Estimates from a network trained on simulations for possibly hypothetical materials:

monoclinic Ba₂Cu₂Sb₃ (space group No. 12) by ML-r2SCAN+rVV10 → width of the widest forbidden frequency range between phonon bands 7 1/cm